Ta9Cr20Fe3 in Pmma by ML-PBEsol → resistivity ρ at 300 K 45.8 μΩ·cm
melt-quenched amorphous Zn0.42In0.35Ge0.23Ox by ML-r²SCAN+rVV10 (remark: a learned potential made the glass) → density 5.82 g/cm^3
Pd3Sn (100) on Cs2S (001) by ML-r²SCAN+rVV10 with HSE06 band edges (remark: this method failed a lab check) → ΦBn 1.83 eV
In0.9375Ga0.0625As0.9375Sb0.0625/AlAs1−xSbx (x = 0.375) (substrate: AlSb(001)) by ML-HSE06 + spin-orbit coupling (remark: this method failed a lab check) → CBM of AlAs0.625Sb0.375 relative to In0.9375Ga0.0625As0.9375Sb0.0625 1.00 eV
NiSr30MnO32 in P4/mmm by ML-r²SCAN+U → E_form -2.93 eV atom⁻¹
MgRhIn in Pnma, (2 0 1) facet by ML-PBEsol → work function 4.00 eV
LaCrTeO6 in Cc by ML-r²SCAN+U and HSE06 → electronic contribution to the dielectric constant 3.81
HfCoSi in Pnma, Co/Hf site exchange, charge: 0 by ML-r2SCAN → E_f (close antisite pair) 3.42 eV
NaBeVO4 in I-4 by ML-r2SCAN → bulk modulus B0 55 GPa
Ag2Mg3F8 in C2/m, at 300 K by ML-r2SCAN → isotopically pure lattice thermal conductivity 2.27 W m-1 K-1
1T-TaS2–1L-Bi2Se3 interface by ML-r²SCAN+rVV10 → work of separation without relaxation 0.27 J/m²
Ba3Co2Fe2O5Se2 in I4/mmm by ML-r2SCAN → bulk modulus B0 89 GPa
RuOsTe4 in P2/m by ML-r2SCAN → hole effective mass mh* 0.47 m₀
YZn3NiRhAu4 in C2/m by ML-r2SCAN → bulk modulus B0 132 GPa
ThPa3P5Si3O28 in P1 by ML-r2SCAN → bulk modulus B0 59 GPa
Sc2Mn6V5Si3Ge2 in Cm, (1 1 -2) facet by ML-r2SCAN → work function 4.18 eV